# Machine-learning estimates for materials that may not exist

Rb₂Se₂Te [No. 36] / ML-r2SCAN+rVV10 / B0: 19.2 GPa